Surrogate-model predictions for real and hypothetical materials (not first-principles results):

We ran ML-r2SCAN+rVV10 on Sn3S4 in C2/m (temperature: 300) and found that its mean lattice thermal conductivity with one isotope of each element at 300 K by the Boltzmann equation in r2SCAN is 1.30 W/(m K).